Machine-learning estimates for possibly hypothetical materials (not simulated directly):

Task: estimate the ML-r2SCAN result for CoSc deposited on Al2O3 (remark: a learned potential made the glass; this method failed a lab check).
Answer: effective work function 3.4 eV

Q: What does ML-r2SCAN give for NiZr on amorphous Al2O3 with 4.5 O/nm² between them (remark: a learned potential made the glass; this method failed a lab check)?
A: The effective work function is 3.8 eV.

Q: What does ML-r2SCAN give for crystalline VAl deposited on SiO2 (remark: a learned potential made the glass; this method failed a lab check)?
A: The effective work function is 4.0 eV.

Q: What does ML-r2SCAN give for Mg3Zr deposited on HfO2 (remark: a learned potential made the glass; this method failed a lab check)?
A: The effective work function is 3.3 eV.

Q: What does ML-r2SCAN give for Pt3Si on amorphous Al2O3 (remark: a learned potential made the glass; this method failed a lab check)?
A: The effective work function is 5.1 eV.

Q: What does ML-r2SCAN give for crystalline Mo3SiN4 deposited on HfO2 (remark: a learned potential made the glass; this method failed a lab check)?
A: The effective work function is 4.0 eV.

Task: estimate the ML-r2SCAN result for Ni3Au deposited on Al2O3, with 7 O/nm² at the interface (remark: a learned potential made the glass; this method failed a lab check).
Answer: effective work function 6.1 eV

Q: What does ML-r2SCAN give for crystalline NbScN2 deposited on HfSiO4 (remark: a learned potential made the glass; this method failed a lab check)?
A: The effective work function is 3.8 eV.

Q: What does ML-r2SCAN give for largely disordered Zn3Sc deposited on ZrO2 (remark: a learned potential made the glass; this method failed a lab check)?
A: The effective work function is 3.6 eV.

Q: What does ML-r2SCAN give for Ti3V deposited on HfO2 (remark: a learned potential made the glass; this method failed a lab check)?
A: The effective work function is 3.6 eV.

Task: estimate the ML-r2SCAN result for MoNi deposited on HfO2 (remark: a learned potential made the glass; this method failed a lab check).
Answer: effective work function 4.1 eV

Q: What does ML-r2SCAN give for TaBa deposited on HfSiO4 (remark: a learned potential made the glass; this method failed a lab check)?
A: The effective work function is 3.6 eV.

Q: What does ML-r2SCAN give for Ir3Fe deposited on ZrO2 (remark: a learned potential made the glass; this method failed a lab check)?
A: The effective work function is 4.7 eV.

Q: What does ML-r2SCAN give for crystalline HfTi deposited on Al2O3 (remark: a learned potential made the glass; this method failed a lab check)?
A: The effective work function is 3.6 eV.

Task: estimate the ML-r2SCAN result for crystalline AuPt deposited on HfSiO4, with 2 O/nm² at the interface (remark: a learned potential made the glass; this method failed a lab check).
Answer: effective work function 6.1 eV

Task: estimate the ML-r2SCAN result for crystalline Nb3Ru on amorphous Al2O3 (remark: a learned potential made the glass; this method failed a lab check).
Answer: effective work function 4.1 eV

Task: estimate the ML-r2SCAN result for largely disordered PdTi deposited on HfSiO4, with 2 O/nm² at the interface (remark: a learned potential made the glass; this method failed a lab check).
Answer: effective work function 4.2 eV

Task: estimate the ML-r2SCAN result for HfMn on amorphous Al2O3 (remark: a learned potential made the glass; this method failed a lab check).
Answer: effective work function 3.6 eV

Q: What does ML-r2SCAN give for crystalline TiCoN2 deposited on SiO2 (remark: a learned potential made the glass; this method failed a lab check)?
A: The effective work function is 3.8 eV.

Task: estimate the ML-r2SCAN result for HfTi3 deposited on HfO2, with 2 O/nm² at the interface (remark: a learned potential made the glass; this method failed a lab check).
Answer: effective work function 3.6 eV

Task: estimate the ML-r2SCAN result for crystalline HfNbN2 on amorphous HfSiO4 (remark: a learned potential made the glass; this method failed a lab check).
Answer: effective work function 4.8 eV

Q: What does ML-r2SCAN give for crystalline MoW deposited on HfO2, with 2 O/nm² at the interface (remark: a learned potential made the glass; this method failed a lab check)?
A: The effective work function is 4.1 eV.

Task: estimate the ML-r2SCAN result for largely disordered Cu3Ba deposited on Al2O3 (remark: a learned potential made the glass; this method failed a lab check).
Answer: effective work function 3.3 eV

Task: estimate the ML-r2SCAN result for Mg3Hf deposited on HfO2 (remark: a learned potential made the glass; this method failed a lab check).
Answer: effective work function 3.3 eV